crystal & functional & remark & predicted Tauc gap [eV] \\
\hline
amorphous 56.2B2O3–43.8MgO (mol%) & ML-r2SCAN with HSE06's shift & a learned potential made the glass; this method failed a lab check & 7.04 \\
amorphous In24Sb13As4Se59 & ML-r2SCAN with HSE06's shift & a learned potential made the glass; this method failed a lab check & 1.43 \\
amorphous 88.3SiO2–8.9Al2O3–2.8Y2O3 (mol%) & ML-r2SCAN with HSE06's shift & a learned potential made the glass; this method failed a lab check & 6.82 \\
amorphous 56TiO2–34HfO2–10TeO2 (mol%) & ML-r2SCAN with HSE06's shift & a learned potential made the glass; this method failed a lab check & 3.98 \\
a-As51Ge36Se13 & ML-r2SCAN with HSE06's shift & a learned potential made the glass; this method failed a lab check & 0.60 \\
amorphous 60Al2O3–31Ga2O3–9Ta2O5 (mol%) & ML-r2SCAN with HSE06's shift & a learned potential made the glass; this method failed a lab check & 4.85 \\
amorphous 58.2HfO2–21.2Al2O3–10.9MgO–9.7SiO2 (mol%) & ML-r2SCAN with HSE06's shift & a learned potential made the glass; this method failed a lab check & 5.77 \\
amorphous 60HfO2–40SrO (mol%) & ML-r2SCAN with HSE06's shift & a learned potential made the glass; this method failed a lab check & 5.44 \\
amorphous 71.4Ta2O5–19Al2O3–9.5TiO2 (mol%) & ML-r2SCAN with HSE06's shift & a learned potential made the glass; this method failed a lab check & 4.65 \\
amorphous Nb76B15Sr9 oxide & ML-r2SCAN with HSE06's shift & a learned potential made the glass; this method failed a lab check & 4.23 \\
a-Ge28Te65Ga7 & ML-r2SCAN with HSE06's shift & a learned potential made the glass; this method failed a lab check & 0.55 \\
amorphous 59.8HfO2–37.1SiO2–3.1Al2O3 (mol%) & ML-r2SCAN with HSE06's shift & a learned potential made the glass; this method failed a lab check & 5.84 \\
amorphous 65.8HfO2–28.2B2O3–6Al2O3 (mol%) & ML-r2SCAN with HSE06's shift & a learned potential made the glass; this method failed a lab check & 5.90 \\
amorphous Ti48Ba29Hf12Zr11 oxide & ML-r2SCAN with HSE06's shift & a learned potential made the glass; this method failed a lab check & 4.52 \\
a-Si0.77Zr0.23O0.494N1.004 & ML-r2SCAN with HSE06's shift & a learned potential made the glass; this method failed a lab check & 3.59 \\
a-Ta62Sb13Se16Te9 & ML-r2SCAN with HSE06's shift & a learned potential made the glass; this method failed a lab check & 2.23 \\
a-Bi43Te31Se26 & ML-r2SCAN with HSE06's shift & a learned potential made the glass; this method failed a lab check & 0.99 \\
a-Ge0.78Y0.15Al0.07O0.548N0.895 & ML-r2SCAN with HSE06's shift & a learned potential made the glass; this method failed a lab check & 3.36 \\
a-As49In18Zr33 & ML-r2SCAN with HSE06's shift & a learned potential made the glass; this method failed a lab check & 1.78 \\
a-Ge0.97Sr0.03O1.133N0.558 & ML-r2SCAN with HSE06's shift & a learned potential made the glass; this method failed a lab check & 3.50 \\
amorphous 30.9La2O3–56.1HfO2–12.9Ta2O5 (mol%) & ML-r2SCAN with HSE06's shift & a learned potential made the glass; this method failed a lab check & 5.19 \\
amorphous Te35Zn34Hf31 oxide & ML-r2SCAN with HSE06's shift & a learned potential made the glass; this method failed a lab check & 3.90 \\
amorphous 76.5GeO2–19.8B2O3–3.7P2O5 (mol%) & ML-r2SCAN with HSE06's shift & a learned potential made the glass; this method failed a lab check & 5.50 \\
amorphous Hf61Al35Y4 oxide & ML-r2SCAN with HSE06's shift & a learned potential made the glass; this method failed a lab check & 5.66 \\